Estimated by a model fitted to DFT

{"formula": "wurtzite aluminium nitride", "sg": "P6_3mc, no. 186", "case": "B-K pair (B_Al–K_i)", "xc": "ML-predicted DFT-HSE06", "pair binding energy (B_Al^0 + K_i^- -> (B_Al-K_i)^-, isolated defects minus complex) [eV]": 1.04}
{"formula": "wurtzite gallium(III) nitride", "sg": "P6_3mc, no. 186", "case": "I-Zn pair (IN–ZnGa)", "xc": "ML-DFT-HSE06", "pair binding energy (Fermi level at the conduction band minimum, isolated defects minus complex) [eV]": 1.08}